Machine-learning estimates, not calculations

Task: estimate the surrogate r²SCAN+rVV10 result for Fm-3m Mg2Si(111) on I4/mmm Bi2O2Se(101).
Answer: work of separation (WoS) 1.2 J/m^2

Q: What does surrogate r²SCAN+rVV10 give for P4/mmm Ba2Nb5O9(001) on P-3m1 Li2CeP2(0001) (remark: this method failed a lab check: work of separation)?
A: The work of separation (WoS) is 1.1 J/m^2.